Estimates from a network trained on simulations for possibly hypothetical materials (not calculations):

| formula | space group | system | method | remark | result |
|---|---|---|---|---|---|
| Cs₁₅Te₈At₅O₁₂ | Imm2, No. 44 | - | ML-r2SCAN+rVV10 | - | E_f -1.38 eV atom⁻¹ |
| Pm-3m CuAu3(111) on R3m KNO3(11-20) | - | - | ML-r2SCAN+rVV10 | this method failed a lab check | ideal work of separation (W_sep) 0.33 J m-2 |
| C₁₅H₁₂S₄ | P2₁2₁2, No. 18 | - | ML-r2SCAN meta-GGA | - | shear modulus G 4.43 GPa |
| melt-quenched amorphous 48.9SiO₂–37.5GeO₂–10.2Na₂O–3.4B₂O₃ (mol%) | - | - | ML-r2SCAN with HSE06's shift | a learned potential made the glass; this method failed a lab check | predicted E_Tauc 5.25 eV |
| BaSrEu₃Te₄Pb₃S₄ | C2, No. 5 | - | ML-HSE06 hybrid DFT | - | high-frequency dielectric constant ε∞ 7.42 |
| Y(OH)₂I | P2₁/m, No. 11 | vacancy on the hydrogen sublattice, under the most favorable growth conditions for the defect | ML-r2SCAN with HSE06 band edges | further charges may be stable | formation energy with the Fermi level at midgap 0.37 eV |
| V(110) in contact with KCl(001) | - | - | ML-r2SCAN+rVV10 with HSE06 band edges | - | n-type Schottky barrier height 1.43 eV |
| MgZn₃Te₄ | I4̄2m, No. 121 | - | ML-r2SCAN meta-GGA | - | shear modulus G 21.0 GPa |
| Pbcn Rh₂O₃(100)/I4̄2d ZnSnAs₂(110) | - | - | ML-r2SCAN+rVV10 with HSE06 band edges | - | VBO (film relative to the substrate) -0.73 eV |
| amorphous Al72Lu28 oxide | - | - | ML-r2SCAN+rVV10 | a learned potential made the glass | elastic modulus (E) 135 GPa |
| B₂OCl₄ | P2₁/m, No. 11 | - | ML-HSE06 hybrid DFT | - | predicted VBM–CBM gap 7.24 eV |
| Ca₅TeS₄ | I4/m, No. 87 | calculated at 300 K | ML-r2SCAN+rVV10 | - | lattice contribution to thermal conductivity in the isotopically pure limit 7.1 W m⁻¹ K⁻¹ |